Machine-learning estimates, not calculations

Within surrogate r²SCAN+rVV10, AuSn (10-11) [P63/mmc] with a TmIn3 (100) [Pm-3m] overlayer is found to have an interfacial work of separation of 1.98 J m⁻².
Within surrogate r²SCAN+rVV10, LaYO3 (110) [Pnma] with a PrH2 (111) [Fm-3m] overlayer (remark: this method failed a lab check: work of separation) is found to have an interfacial work of separation of 1.02 J m⁻².
Within surrogate r²SCAN+rVV10, Rh2O3 (001) [Pbcn] with a ZrMo2 (110) [Fd-3m] overlayer (remark: this method failed a lab check: work of separation) is found to have an interfacial work of separation of 5.61 J m⁻².
Within surrogate r²SCAN+rVV10, Sc2Si2O7 (110) [C2/m] with a TlInS2 (0001) [P63/mmc] overlayer is found to have an interfacial work of separation of 0.23 J m⁻².
Within surrogate r²SCAN+rVV10, Nb4AlC3 (0001) [P63/mmc] with a HfIr3 (111) [Pm-3m] overlayer is found to have an interfacial work of separation of 5.51 J m⁻².
the Ir (001)/W5Si3 (101) (W5Si3 structure) interface was studied in surrogate r²SCAN+rVV10 (remark: this method has passed no lab check, and failed one on pairs that react), where its interfacial work of separation equals 5.61 J m⁻².
Within surrogate r²SCAN+rVV10, Fe (100) [Im-3m] with a Co (111) [Fm-3m] overlayer is found to have an interfacial work of separation of 4.7 J m⁻².
SrS (100) [Fm-3m] with an AgAlSe2 (110) [I-42d] overlayer was studied in surrogate r²SCAN+rVV10, where its interfacial work of separation equals 0.61 J m⁻².
Hf3Te2 (001) [I4/mmm] with a Zr2Ni (101) [I4/mcm] overlayer was studied in surrogate r²SCAN+rVV10, where its interfacial work of separation equals 1.36 J m⁻².
Within surrogate r²SCAN+rVV10, FeNi3 (110) [Pm-3m] with a MoC (10-10) [P-6m2] overlayer is found to have an interfacial work of separation of 4.43 J m⁻².
Cu6Sn5 (100) [C2/c] with an Ag (110) [Fm-3m] overlayer was studied in surrogate r²SCAN+rVV10, where its interfacial work of separation equals 1.85 J m⁻².
VIr3 (110) [Pm-3m] with a NbIr3 (100) [Pm-3m] overlayer was studied in surrogate r²SCAN+rVV10, where its interfacial work of separation equals 6.11 J m⁻².
ScPt3 (111) [Pm-3m] with a HfIr3 (110) [Pm-3m] overlayer was studied in surrogate r²SCAN+rVV10, where its interfacial work of separation equals 4.23 J m⁻².
MgTiO3 (01-12) [R-3] with a LaAlO3 (10-14) [R-3c] overlayer was studied in surrogate r²SCAN+rVV10, where its interfacial work of separation equals 1.4 J m⁻².
LaOBr (001) [P4/nmm] with an AlF3 (11-20) [R-3c] overlayer was studied in surrogate r²SCAN+rVV10, where its interfacial work of separation equals 0.48 J m⁻².
ZrOS (110) [P213] with a ZrTe3 (001) [P21/m] overlayer was studied in surrogate r²SCAN+rVV10 (remark: this method failed a lab check: work of separation), where its interfacial work of separation equals 0.42 J m⁻².